Estimated by a model fitted to DFT

ferroelectric orthorhombic HfO2, As on O's site next to Ta on Hf's site; surrogate HSE06 (remark: shallow levels aren't counted); -4/-5 level, VBM-referenced 5.84 eV
hexagonal GaN, 1NN complex of interstitial Ga with the N vacancy; ML-HSE06; binding energy of the 0 complex 3.38 eV